According to ML-r2SCAN+rVV10, Be2ZnHgTe4Se3 in C2/m has a ΔEf of -0.38 eV atom⁻¹.
At the ML-r2SCAN with HSE06's shift level, amorphous Ca52Si48 oxide (remark: a learned potential made the glass; this method failed a lab check) shows an estimated Tauc gap of 6.18 eV.
According to ML-r2SCAN+rVV10, from the Fermi surface, BaSr3Ir in Cmc21 has a mean plasma frequency of 2.02 eV.
At the ML-r2SCAN+rVV10 level, bilayer MnBr (remark: this method failed a lab check) shows a work of separation W_sep of 0.229 J m-2.
At the ML-r2SCAN+U level, TlCsNpCl6 in P42nm shows a ΔEf of -1.98 eV atom⁻¹.
According to ML-DFT (r2SCAN), the neutral vanadium vacancy in V2IrC in R-3m (V-rich) has a formation energy E_f of 3.54 eV.
According to ML-r2SCAN with HSE06 band edges, Er2Pt on 4H-SiC(0001) (remark: this method failed a lab check; 4f levels left out) has an electron Schottky barrier of 1.26 eV.
According to ML-HSE06 + SOC, the AlSb0.5P0.5/GaSb heterojunction, pseudomorphic on AlAs0.125Sb0.875(001) (remark: this method failed a lab check) has a barrier height for holes going from the first layer to the second layer of -0.63 eV.
At the ML-DFT (r2SCAN) level, a (001) slab of VNiSi in P21/m shows a vacuum work function of 4.39 eV.
According to ML-r2SCAN+rVV10, Fm-3m Al(111) on Cmce BaB2Se6(001) (remark: this method failed a lab check) has a W_sep of 0.60 J m-2.
At the ML-DFT (r2SCAN) level, a film of crystalline AlOs on ZrO2, with 7 interfacial O atoms per nm² (remark: a learned potential made the glass) shows an unrelaxed interfacial separation energy per unit area of 3.23 J m-2.
According to ML-DFT (PBEsol), B2MgO3 in Immm has an elastic shear modulus of 76 GPa.